According to ML-DFT-r2SCAN, LiHoGeO4 [Pnma] (absolute temperature 300 K) has a κ_lat without phonon-isotope scattering of 2.7 W/(m·K). According to ML-r²SCAN+U+rVV10, Bi16O25 [P1] has a predicted band-gap energy of 1.6 eV. According to ML-DFT-r2SCAN, the a-Al2O3–Fe3Tc interface, interfacial oxygen 4.5 nm⁻² (remark: a learned potential made the glass) has a rigid work of separation of 2.0 J/m². According to ML-DFT-PBEsol, Mn4AlSiC2 [P-6m2] has a predicted band-gap energy of 0.0 eV.